crystal  space group  case  theory  remark  result
AuC29N40  P1  (011) surface  ML-r2SCAN  -  surface energy 0.14 J/m2
cubic ordered Mg0.25Cd0.75S  P-43m, #215  F_S, under the most favorable growth conditions for the defect  ML-r2SCAN+rVV10 with HSE06 band edges  further charges may be stable  formation energy with Fermi level in mid gap 1.18 eV
LaY7Ag8Se16  P-1  interstitial Ag  ML-r2SCAN+rVV10 with HSE06 band edges  further charges may be stable  transition level above valence band (+1/0) 2.01 eV
monoclinic Na9In2GaS9(1 0 2) surface  P21, #4  from the bulk band edges  ML-HSE06  -  ionization energy 5.38 eV
amorphous Ni80Co12Nb8  -  -  ML-r2SCAN  a learned potential made the glass; the modulus is about 15% above a fully relaxed glass's  Young's modulus 136 GPa
tetragonal Ta5Te2(0 0 1) surface  I4/mmm, #139  -  ML-r2SCAN+rVV10  -  work function 3.83 eV
Cu(111)/Ga2AsP(100) [zincblende (110)] stack  -  -  ML-r2SCAN+rVV10 with HSE06 band edges  this method failed a lab check  electron barrier 0.97 eV
amorphous Ru–Ge–S (57 at.% Ru, 15 at.% Ge and 28 at.% S)  -  -  ML-r2SCAN+rVV10  a learned potential made the glass  formation energy -0.17 eV/atom
Mg3Ba/a-Al2O3, with 2 interfacial O atoms per nm²  -  -  ML-r2SCAN  a learned potential made the glass; this method failed a lab check  effective work function 3.21 eV
Ca8Ga3  P-1  (001) surface  ML-r2SCAN  -  work function 2.79 eV
Ti2PdRuSn2  I-42d  Ru vacancy  ML-r2SCAN with HSE06 band edges  further charges may be stable  transition level above valence band (+1/0) 0.68 eV
NbAl3 on AlGaSb2(001)  -  -  ML-r2SCAN with HSE06 band edges  this method failed a lab check  electron barrier 0.42 eV
monoclinic Li8Ca24Bi6H10Rh5  C2/m, #12  Rh and Bi on each other's sites, charge: 0  ML-r2SCAN  -  energy to exchange two nearby atoms 1.51 eV
amorphous BiTiPbOx (Bi:Ti:Pb = 49:27:24)  -  -  ML-r2SCAN+rVV10  a learned potential made the glass  Young's modulus 46.0 GPa
trigonal RaCd2P2  P-3m1, #164  -  ML-r2SCAN  -  estimated band gap 0.97 eV
tetragonal Er2Pd2Sc(2 0 1) surface  P4/mbm, #127  -  ML-r2SCAN  -  work function 3.39 eV
triclinic SiSnPoSe3S2  P1, #1  -  ML-HSE06  -  electronic permittivity 7.95
LaLu0.5Al0.5O3/NaNbO3, coherently strained to (001)-oriented Ba0.5Sr0.5Hf0.5Sn0.5O3  -  -  an ML model of a dielectric-dependent hybrid + SOC  this method failed a lab check  electron barrier from the first layer into the second -3.41 eV
Ti(0001)/SrZn2P2(0001) stack  -  -  ML-r2SCAN+rVV10 with HSE06 band edges  this method failed a lab check  electron barrier 0.47 eV
tetragonal BaSrMg2Sb2O  I4mm, #107  -  ML-HSE06  -  electronic permittivity 7.85
MoP(10-11)/BaBr2(100) stack, coincidence cell 2  -  -  ML-r2SCAN+rVV10 with HSE06 band edges  this method failed a lab check  electron barrier 1.86 eV
MoSi2  P6222  (10-10) surface  ML-RPBE  -  adsorption energy of N by RPBE -0.68 eV
cubic Y3Al5O12  Ia-3d, #230  Ba_Y  ML-DD-RSH-CAM  further charges may be stable  transition level above valence band (0/-1) 2.45 eV
amorphous Si-Al-Sr-O-N (cation ratio Si:Al:Sr = 51:38:11, N/(N+O) = 0.08)  -  -  an ML model of a learned potential  -  density 2.78 g/cm³